Surrogate-model predictions

| crystal | symmetry | system | method | remark | result |
|---|---|---|---|---|---|
| ferroelectric orthorhombic HfO2 | - | Re–Re complex (Re_Hf–Re_Hf) | ML-estimated HSE06 | shallow levels aren't counted | trap level E_t − E_v (2-/1-) 4.64 eV |
| wurtzite GaN | #186 | Fe–Ga complex (Fe_i–Ga_i) | estimated HSE06 | shallow levels aren't counted | trap level E_t − E_v (3+/4+) 0.95 eV |